Surrogate-model predictions

crystal  functional  remark  work of separation [J/m²]
LaRu2(110) [Fd-3m] on top of NbTe4(110) [P4/mcc]  surrogate r²SCAN+rVV10  -  2.34
film of Tl(0001) on Ni2Si(101) (Co2Si type)  surrogate r²SCAN+rVV10  this method has passed no lab check, and failed one on pairs that react  1.7
Pm-3n Mo3Ge(100) on P-43m Cu3NbS4(100)  surrogate r²SCAN+rVV10  this method failed a lab check: work of separation  1.89
Y5Si3(10-10) [P63/mcm] on top of NaBr(100) [Fm-3m]  surrogate r²SCAN+rVV10  this method failed a lab check: work of separation  0.54
MgB2(10-11) [P6/mmm] on top of Al5C3N(0001) [P63/mmc]  surrogate r²SCAN+rVV10  this method failed a lab check: work of separation  1.54
Lu(10-10) [P63/mmc] on top of RuSi(100) [P213]  surrogate r²SCAN+rVV10  this method failed a lab check: work of separation  3.93
Ccce AuSn4(010) on Pm-3m SrHg(100)  surrogate r²SCAN+rVV10  -  1.85
Pnnm NiSb2(010) on P63mc GaN(11-20)  surrogate r²SCAN+rVV10  this method failed a lab check: work of separation  0.79
Fm-3m VN(100) on Fd-3m LaMg2(100)  surrogate r²SCAN+rVV10  -  1.63
film of Ca(111) on Sr-ended SrHfO3(010) (orthorhombic perovskite type)  surrogate r²SCAN+rVV10  this method failed a lab check: a work of adhesion's change between two substrates  1.01
Fm-3m TaN(100) on R3m MoS2(0001)  surrogate r²SCAN+rVV10  this method failed a lab check: work of separation  1.09
Pd2Si(10-10) [P-62m] on top of K2Se3(010) [Cmc21]  surrogate r²SCAN+rVV10  this method failed a lab check: work of separation  1.56
Cr3C(010) [Pnma] on top of La2O3(0001) [P-3m1]  surrogate r²SCAN+rVV10  this method failed a lab check: work of separation  2.48
ZrGe2(010) [Cmcm] on top of KTaO3(110) [Pm-3m]  surrogate r²SCAN+rVV10  this method failed a lab check: work of separation  1.7
film of Co(0001) on B-ended ZrB2(0001) (aluminium diboride type)  surrogate r²SCAN+rVV10  this method has passed no lab check, and failed one on pairs that react  5.27
Ni(111) [Fm-3m] on top of ScGe(111) [Cmcm]  surrogate r²SCAN+rVV10  -  3.24
V3B4(001) [Immm] on top of TcP3(100) [Pnma]  surrogate r²SCAN+rVV10  this method failed a lab check: work of separation  3.35
Bi4Se3(0001) [R-3m] on top of Ba2OTe(001) [P4/nmm]  surrogate r²SCAN+rVV10  this method failed a lab check: work of separation  0.36
Ni3Sn4(20-1) [C2/m] on top of TiAl3(101) [I4/mmm]  surrogate r²SCAN+rVV10  -  2.98
SrTiO3(100) [Pm-3m] on top of AlGaAs2(100) [P-4m2] [zincblende (110)]  surrogate r²SCAN+rVV10  -  1
NbO(100) [Pm-3m] on top of Ca3PN(100) [Pm-3m]  surrogate r²SCAN+rVV10  this method failed a lab check: work of separation  1.91
ZrRh3(111) [Pm-3m] on top of NdGa2(0001) [P6/mmm]  surrogate r²SCAN+rVV10  -  3.65
Cmcm YSi(010) on Pm-3m MgPd(110)  surrogate r²SCAN+rVV10  -  2.1
Pm-3m YMg(100) on Fm-3m AgBr(100)  surrogate r²SCAN+rVV10  this method failed a lab check: work of separation  2.35
Pm-3m LaZn(100) on I4/mmm Ba2ZrO4(001)  surrogate r²SCAN+rVV10  this method failed a lab check: work of separation  1.24
ZrSe3(001) [P21/m] on top of SiS2(010) [Ibam]  surrogate r²SCAN+rVV10  -  0.21
Ti(10-10) [P63/mmc] on top of HfRu(110) [Pm-3m]  surrogate r²SCAN+rVV10  -  4.43
Fm-3m Cu(100) on P63/mmc ZrNi3(0001)  surrogate r²SCAN+rVV10  -  3.66
HfGe2(001) [Cmcm] on top of PtSe2(0001) [P-3m1]  surrogate r²SCAN+rVV10  -  0.77
BaMoO3(100) [Pm-3m] on top of Sb2S3(100) [Pnma]  surrogate r²SCAN+rVV10  this method failed a lab check: work of separation  0.85
film of La(111) on Ta-ended TaN(0001) (tungsten carbide structure)  surrogate r²SCAN+rVV10  this method has passed no lab check, and failed one on pairs that react  3.14
film of Pd(001) on LiF(110) (rock salt type)  surrogate r²SCAN+rVV10  this method failed a lab check: a work of adhesion's change between two substrates  0.64